| Formula | Symmetry | Case | Method | Remark | Energy of defect formation with the Fermi level at the gap centre [eV] |
|---|---|---|---|---|---|
| BeZnSn2As4 | I-4, No. 82 | antimony substituting for tin, defect formation energy minimized over growth conditions | ML-r²SCAN with HSE06 band edges | further charges may be stable | 0.77 |